Estimated by a model fitted to DFT

Q: What does surrogate r²SCAN+rVV10 give for the rhombohedral Y₂C(0001)/rhombohedral Ti₅Al₂C₃(0001) interface?
A: The work of separation W_sep is 2.8 J/m^2.

Q: What does surrogate r²SCAN+rVV10 give for Fd-3m Bi2Ir2O7(110) on F-43m InP(110) (remark: this method failed a lab check: work of separation)?
A: The work of separation W_sep is 1.7 J/m^2.

Q: What does surrogate r²SCAN+rVV10 give for the InSe(0001) (P6̄m2)/hexagonal CaAgP(101̄0) interface?
A: The work of separation W_sep is 0.7 J/m^2.

Q: What does surrogate r²SCAN+rVV10 give for Fm-3m Co2FeAl(110) on Fm-3m NaCl(100) (remark: this method failed a lab check: work of separation)?
A: The work of separation W_sep is 0.4 J/m^2.

Task: estimate the surrogate r²SCAN+rVV10 result for the L21 Co₂MnGe(100)/cubic CdS(110) interface (remark: this method failed a lab check: work of separation).
Answer: work of separation W_sep 1.8 J/m^2

Q: What does surrogate r²SCAN+rVV10 give for the cubic CoGa(110)/hexagonal SrPd₅(101̄0) interface?
A: The work of separation W_sep is 3.3 J/m^2.

Q: What does surrogate r²SCAN+rVV10 give for the rhombohedral Ti₂O₃(112̄0)/hexagonal Ru(101̄1) interface?
A: The work of separation W_sep is 3 J/m^2.

Q: What does surrogate r²SCAN+rVV10 give for the hexagonal MoN(112̄0)/cubic MgAl₂O₄(111) interface (remark: this method failed a lab check: work of separation)?
A: The work of separation W_sep is 2.8 J/m^2.

Task: estimate the surrogate r²SCAN+rVV10 result for P42/mnm Ti2N(111) on P6/mmm SrAg5(10-10).
Answer: work of separation W_sep 2.3 J/m^2

Task: estimate the surrogate r²SCAN+rVV10 result for the cubic TmMg(100)/cubic V₃Ge(110) interface.
Answer: work of separation W_sep 3.3 J/m^2

Q: What does surrogate r²SCAN+rVV10 give for the tetragonal Ti₅Si₄(101)/cubic InSb(110) interface (remark: this method failed a lab check: work of separation)?
A: The work of separation W_sep is 1.9 J/m^2.

Q: What does surrogate r²SCAN+rVV10 give for the orthorhombic RuB₂(001)/hexagonal Re(101̄0) interface?
A: The work of separation W_sep is 6.3 J/m^2.

Q: What does surrogate r²SCAN+rVV10 give for the tetragonal Mo₂N(001)/B32 LiGa(110) interface?
A: The work of separation W_sep is 2.2 J/m^2.

Task: estimate the surrogate r²SCAN+rVV10 result for the orthorhombic Ir₂Si(100)/cubic Ir(100) interface.
Answer: work of separation W_sep 5.2 J/m^2

Task: estimate the surrogate r²SCAN+rVV10 result for P63/mmc NiAs(10-11) on R-3m PtTe(0001).
Answer: work of separation W_sep 1.2 J/m^2

Task: estimate the surrogate r²SCAN+rVV10 result for the tetragonal SrNb₄O₆(001)/orthorhombic BiInO₃(110) interface (remark: this method failed a lab check: work of separation).
Answer: work of separation W_sep 1.1 J/m^2